Predictions of a model fitted to DFT for known or invented materials (not calculations):

ML-HSE06 + spin-orbit coupling run on InAs/Al0.5625Ga0.4375As0.4375Sb0.5625 heterostructure (substrate: Sc0.5625Ga0.4375P0.25Sb0.75(001)) (remark: this method failed a lab check) finished: valence band offset ΔE_v (positive if lower in the second layer) = -0.09 eV